1. film of PtTe2 on AlN(10-10): ML-r2SCAN with HSE06 band edges (remark: this method failed a lab check) n-type Schottky barrier height 2.83 eV
2. MoRh3 on AlN(0001): ML-r2SCAN with HSE06 band edges (remark: this method failed a lab check) n-type Schottky barrier height 3.29 eV
3. film of Pd3B on AlP(001): ML-r2SCAN with HSE06 band edges (remark: this method failed a lab check) n-type Schottky barrier height 0.83 eV
4. GdSi on Ge(001): ML-r2SCAN with HSE06 band edges (remark: this method failed a lab check; 4f levels left out) n-type Schottky barrier height 0.34 eV
5. film of TiN on Si(110): ML-r2SCAN with HSE06 band edges (remark: this method failed a lab check) n-type Schottky barrier height 0.47 eV
6. MnSi on GaN(10-10): ML-r2SCAN with HSE06 band edges (remark: this method failed a lab check) n-type Schottky barrier height 0.83 eV
7. film of CaAl2 on Ge(110): ML-r2SCAN with HSE06 band edges (remark: this method failed a lab check) n-type Schottky barrier height 0.53 eV
8. film of RuSb on β-Ga2O3(-201): ML-r2SCAN with HSE06 band edges (remark: this method failed a lab check) n-type Schottky barrier height 0.97 eV
9. Mo8P5 on InGaAs2(001): ML-r2SCAN with HSE06 band edges (remark: this method failed a lab check) n-type Schottky barrier height 0.02 eV
10. film of Fe5Si3 on Ge(001): ML-r2SCAN with HSE06 band edges (remark: this method failed a lab check) n-type Schottky barrier height 0.58 eV
11. film of V on α-Ga2O3(11-20): ML-r2SCAN with HSE06 band edges (remark: this method failed a lab check) n-type Schottky barrier height 0.17 eV
12. C49-TiSi2 on AlN(000-1): ML-r2SCAN with HSE06 band edges (remark: this method failed a lab check) n-type Schottky barrier height 2.27 eV
13. film of NbB on GaN(000-1): ML-r2SCAN with HSE06 band edges (remark: this method failed a lab check) n-type Schottky barrier height 0.20 eV
14. film of NiSb2 on InGaP2(001): ML-r2SCAN with HSE06 band edges (remark: this method failed a lab check) n-type Schottky barrier height 1.01 eV
15. Fe on β-Ga2O3(100): ML-r2SCAN with HSE06 band edges (remark: this method failed a lab check) n-type Schottky barrier height 0.34 eV
16. PdSn on H-terminated diamond(111): ML-r2SCAN with HSE06 band edges (remark: this method failed a lab check) n-type Schottky barrier height 4.79 eV
17. AuAl2 on GaN(000-1): ML-r2SCAN with HSE06 band edges (remark: this method failed a lab check) n-type Schottky barrier height 1.05 eV
18. film of Ga on 3C-SiC(110): ML-r2SCAN with HSE06 band edges (remark: this method failed a lab check) n-type Schottky barrier height 0.74 eV
19. film of La3Sn7 on 6H-SiC(000-1): ML-r2SCAN with HSE06 band edges (remark: this method failed a lab check) n-type Schottky barrier height 2.22 eV
20. LaPt5 on Si(110): ML-r2SCAN with HSE06 band edges (remark: this method failed a lab check) n-type Schottky barrier height 0.67 eV
21. film of Au3Zn on BeTe(001): ML-r2SCAN with HSE06 band edges (remark: this method failed a lab check) n-type Schottky barrier height 1.85 eV
22. film of MnSi on AlGaAs2(110): ML-r2SCAN with HSE06 band edges (remark: this method failed a lab check) n-type Schottky barrier height 0.81 eV
23. TaPt3 on Si(110), with segregated Pt: ML-r2SCAN with HSE06 band edges (remark: this method failed a lab check) n-type Schottky barrier height 0.72 eV
24. film of Mg2La on ZnO(10-10): ML-r2SCAN with HSE06 band edges (remark: this method failed a lab check) n-type Schottky barrier height -0.22 eV
25. BaGe6 on BP(001): ML-r2SCAN with HSE06 band edges (remark: this method failed a lab check) n-type Schottky barrier height 1.08 eV
26. film of ScAu on AlSb(110): ML-r2SCAN with HSE06 band edges (remark: this method failed a lab check) n-type Schottky barrier height 0.77 eV
27. film of IrSn2 on CdSe(10-10): ML-r2SCAN with HSE06 band edges (remark: this method failed a lab check) n-type Schottky barrier height 0.03 eV
28. film of ScB12 on BeTe(001): ML-r2SCAN with HSE06 band edges (remark: this method failed a lab check) n-type Schottky barrier height 1.47 eV
29. HfNi2Ga on AlSb(001): ML-r2SCAN with HSE06 band edges (remark: this method failed a lab check) n-type Schottky barrier height 0.90 eV
30. film of TaMoN on β-Ga2O3(001): ML-r2SCAN with HSE06 band edges (remark: this method failed a lab check) n-type Schottky barrier height 0.07 eV
31. film of Ca2In on BAs(001): ML-r2SCAN with HSE06 band edges (remark: this method failed a lab check) n-type Schottky barrier height 1.16 eV
32. film of ZrMo2 on AlGaN2(10-10): ML-r2SCAN with HSE06 band edges (remark: this method failed a lab check) n-type Schottky barrier height 1.65 eV